Estimated by a model fitted to DFT

Task: estimate the ML-predicted r2SCAN meta-GGA result for Nb migration by the interstitial mechanism in SiGe in F-43m (ordered zinc-blende, charge -1).
Answer: migration barrier 1.91 eV

Task: estimate the estimated r2SCAN meta-GGA result for vacancy-assisted diffusion of substitutional I on Si sites in CoSi2 in Fm-3m (fluorite-type).
Answer: migration barrier 1.88 eV

Q: What does estimated r2SCAN meta-GGA give for vacancy-assisted diffusion of substitutional Ni on La sites in La2O3 in P-3m1 (hexagonal, 2- charge state)?
A: The migration barrier is 1.96 eV.

Task: estimate the surrogate HSE06 hybrid DFT result for Lu hopping between interstitial positions in ZnO in P6_3mc (wurtzite, 3+ charge state).
Answer: migration barrier 1.13 eV

Q: What does ML-predicted r2SCAN meta-GGA give for vacancy-assisted diffusion of substitutional Cl on O sites in Sc2O3 in Ia-3 (bixbyite, 3+ charge state)?
A: The migration barrier is 1.84 eV.

Q: What does ML-HSE06 hybrid DFT give for vacancy-assisted diffusion of substitutional Se on F sites in YF3 in Pnma (orthorhombic, neutral charge state)?
A: The migration barrier is 1.47 eV.

Q: What does estimated r2SCAN meta-GGA give for vacancy-assisted diffusion of substitutional Be on Zn sites in ZnTe in F-43m (zinc-blende, 2- charge state)?
A: The migration barrier is 1.52 eV.

Q: What does ML-estimated r2SCAN meta-GGA give for Hf hopping between interstitial positions in InP in F-43m (zinc-blende, 1+ charge state)?
A: The migration barrier is 1.48 eV.

Task: estimate the ML-predicted r2SCAN meta-GGA result for Na hopping between interstitial positions in ZrO2 in P4_2/nmc (tetragonal, 1+ charge state).
Answer: migration barrier 2.03 eV

Task: estimate the ML-estimated HSE06 hybrid DFT result for Pd hopping between interstitial positions in CaF2 in Fm-3m (fluorite-type, neutral charge state).
Answer: migration barrier 0.76 eV

Task: estimate the ML-estimated r2SCAN meta-GGA result for Sb migration by the interstitial mechanism in HfSiO4 in I41/amd (zircon-type, charge +1).
Answer: migration barrier 0.59 eV

Q: What does surrogate HSE06 hybrid DFT give for vacancy-assisted diffusion of substitutional Fe on C sites in SiC in P6_3mc (4H, 3+ charge state)?
A: The migration barrier is 5.43 eV.

Q: What does estimated r2SCAN meta-GGA give for Pt hopping between interstitial positions in Si2N2O in Cmc2_1 (orthorhombic, 2+ charge state)?
A: The migration barrier is 0.82 eV.

Task: estimate the ML-r2SCAN meta-GGA result for As migration by the interstitial mechanism in SnO2 in P42/mnm (rutile, charge -1).
Answer: migration barrier 0.8 eV

Q: What does ML-estimated r2SCAN meta-GGA give for N migration by the interstitial mechanism in Al2O3 in C2/m (θ-phase, charge +3)?
A: The migration barrier is 1.28 eV.

Q: What does estimated r2SCAN meta-GGA give for Fe hopping between interstitial positions in BeO in P6_3mc (wurtzite, 3+ charge state)?
A: The migration barrier is 1.66 eV.

Task: estimate the ML-predicted r2SCAN meta-GGA result for Pt hopping between interstitial positions in In2O3 in Ia-3 (bixbyite, neutral charge state).
Answer: migration barrier 1.37 eV

Q: What does estimated HSE06 hybrid DFT give for vacancy-assisted diffusion of substitutional P on O sites in HfO2 in Pca2_1 (polar orthorhombic, 1+ charge state)?
A: The migration barrier is 1.7 eV.

Task: estimate the surrogate HSE06 hybrid DFT result for vacancy-assisted diffusion of substitutional Zr on Ga sites in GaSb in F-43m (zinc-blende, 1+ charge state).
Answer: migration barrier 2.05 eV

Task: estimate the ML-estimated r2SCAN meta-GGA result for N hopping between interstitial positions in SrTiO3 in I4/mcm (tetragonal, 5+ charge state).
Answer: migration barrier 1.72 eV

Q: What does ML-predicted r2SCAN meta-GGA give for Cu migration by the interstitial mechanism in ZnS in F-43m (zinc-blende, charge 0)?
A: The migration barrier is 0.4 eV.

Q: What does ML-predicted HSE06 hybrid DFT give for vacancy-assisted diffusion of substitutional F on As sites in AlAs in F-43m (zinc-blende, 1- charge state)?
A: The migration barrier is 2.65 eV.

Task: estimate the ML-r2SCAN meta-GGA result for C hopping between interstitial positions in SiO2 in P3_221 (α-quartz, 2+ charge state).
Answer: migration barrier 1.69 eV

Task: estimate the estimated r2SCAN meta-GGA result for W migration by the interstitial mechanism in TiO2 in I41/amd (anatase, charge +2).
Answer: migration barrier 1.76 eV

Task: estimate the ML-predicted r2SCAN meta-GGA result for vacancy-assisted diffusion of substitutional In on Rh sites in Rh in Fm-3m (fcc).
Answer: migration barrier 2 eV

Task: estimate the ML-estimated r2SCAN meta-GGA result for F migration by the interstitial mechanism in Ir in Fm-3m (fcc).
Answer: migration barrier 1.48 eV

Task: estimate the estimated r2SCAN meta-GGA result for Zn migration by the vacancy mechanism in TiN in Fm-3m (rock-salt, on N's site, paired with a vacancy of N).
Answer: migration barrier 3.56 eV

Task: estimate the ML-predicted HSE06 hybrid DFT result for Ca hopping between interstitial positions in WSe2 in P6_3/mmc (bulk 2H, 2+ charge state).
Answer: migration barrier 1.45 eV

Task: estimate the ML-estimated r2SCAN meta-GGA result for Ge hopping between interstitial positions in BAs in F-43m (zinc-blende, 2+ charge state).
Answer: migration barrier 1.91 eV

Task: estimate the ML-predicted HSE06 hybrid DFT result for Si hopping between interstitial positions in GaN in P6_3mc (wurtzite, neutral charge state).
Answer: migration barrier 1.27 eV

Task: estimate the ML-predicted r2SCAN meta-GGA result for Ti migration by the interstitial mechanism in AlN in P63mc (wurtzite, charge +1).
Answer: migration barrier 2.18 eV

Q: What does ML-predicted r2SCAN meta-GGA give for vacancy-assisted diffusion of substitutional F on As sites in GaAs in F-43m (zinc-blende, 3+ charge state)?
A: The migration barrier is 2.38 eV.